Machine-learning estimates, not calculations

Formula, Theory, Remark, Ideal work of separation [J/m2]
tetragonal TaRu(110)/tetragonal Nb3Si2(110) junction, ML-predicted r²SCAN+rVV10, -, 4.72
tetragonal Ta2Ni(101)/hexagonal Ti2AlC(0001) junction, ML-predicted r²SCAN+rVV10, -, 4.4
Bi2O3(010)/Sb(0001) interface, ML-predicted r²SCAN+rVV10, this method failed a lab check: a work of adhesion's change between two substrates, 0.27
P63/mmc Sr(10-11) on P63mc PbI2(0001) [4H polytype], ML-predicted r²SCAN+rVV10, this method failed a lab check: work of separation, 1.15
tetragonal CoPt(101)/trigonal ZrTe2(0001) junction, ML-predicted r²SCAN+rVV10, -, 1.03
cubic GaP(111)B/hexagonal BN(0001) junction, ML-predicted r²SCAN+rVV10, -, 0.37
cubic MgSe(100)/cubic Si(111) junction, ML-predicted r²SCAN+rVV10, -, 1.13
R-3m Y2C(0001) on Fd-3m LiZn(111), ML-predicted r²SCAN+rVV10, -, 1.32
cubic Mo3Al2C(110)/orthorhombic Sc2Se3(001) junction, ML-predicted r²SCAN+rVV10, this method failed a lab check: work of separation, 1.4
orthorhombic W2C(111)/hexagonal Hf(10-10) junction, ML-predicted r²SCAN+rVV10, -, 4.99
Fm-3m Rh(111) on Pbcn W2C(010), ML-predicted r²SCAN+rVV10, -, 5.51
Pnma Pt3Ge2(100) on P21/c BaO2H2(001), ML-predicted r²SCAN+rVV10, this method failed a lab check: work of separation, 0.86
cubic HoS(100)/cubic HfW2(111) junction, ML-predicted r²SCAN+rVV10, -, 2.53
cubic Th(110)/rhombohedral Pt2Te3(0001) junction, ML-predicted r²SCAN+rVV10, -, 1.81
P6/mmm YGa2(0001) on Pm-3m VRh3(110), ML-predicted r²SCAN+rVV10, -, 4.11
hexagonal V2AlC(0001)/cubic VTc(100) junction, ML-predicted r²SCAN+rVV10, -, 5.42